1. CsK2Sb in Fm-3m, La on K's site: ML-r2SCAN+rVV10 with HSE06 band edges (remark: further charges may be stable) transition level above valence band (+1/0) 1.7 eV